Estimates only: a machine-learned model predicted what each named method would give, and no value below is a calculation or measurement. Some random noise has been added.

Estimated segregation energy (dopant energy at the best interface site minus that inside the semiconductor) for one Sn atom in place of a host Ge atom at the buried interface of CaGe-covered Ge(100) (remark: an idealized interface) (ML-predicted r2SCAN): about 0.1 eV.
The table lists the ML-predicted r2SCAN interface segregation energy (lowest-energy interface site minus semiconductor bulk site) for an interstitial Zr atom at the junction of ZrVSi and SiGe(110) (remark: an idealized interface) as -4.0 eV.
Q: What is the ML-predicted HSE06 incremental binding energy (separate cluster and interstitial minus the combined complex, all neutral) for a single Zn interstitial held at a vacancy decorated with four Si on adjacent substitutional sites in diamond-cubic Ge (Fd-3m)? A: 5.0 eV.
The short answer is that the ML-predicted HSE06 Eb for neutral defects (energy cost of separating the pair) for interstitial C complexed with Au on a lattice site in diamond cubic silicon (Fd-3m, No. 227) is about 0.9 eV.
In ML-predicted HSE06, the binding energy of the complex for neutral defects (isolated defects minus complex) associated with a nearest-neighbor Te_C–Na_C pair in C (carbon) (Fd-3m, cubic) is about 8.2 eV.
For the Se2V complex in diamond-cubic germanium after capturing a single Zn interstitial (remark: all defects neutral), the incremental interstitial binding energy expected from ML-predicted HSE06 is 3.3 eV.
The ML-predicted r2SCAN value of the relaxed adhesion energy (work per area to split the interface, minimized over which surface keeps the impurity) for Cu(111) in contact with Sr2TiO4(001) across an interface containing C impurities at 4.0e14 cm⁻² (remark: not checked against measurements) is 1.07 J/m2.
Density functional theory with ML-predicted r2SCAN+rVV10 puts the relaxed work of separation (cost per unit area of detaching the film, with the impurity on the more favourable face) for the interface between In(101) and Ta-terminated tungsten carbide-type TaN(0001) containing F at a dose of 1.2e15 cm^-2 (remark: this method has passed no lab check, and failed one on pairs that react) at 0.47 J/m2.
Result for Sr at the Ga position neighboring vanadium in an interstitial position in CuAu-type In0.5Ga0.5As (ordered alloy phase), ML-predicted HSE06 level, binding energy Eb (positive if bound) for neutral pair from neutral constituents: about 1.80 eV.
